Neural-network predictions for known or invented materials (not calculations):

Tc2Se2S5(SeS3)2 (P21/c) by ML-DFT (r2SCAN) -> effective mass of a hole (m*_h) 4.3 m_0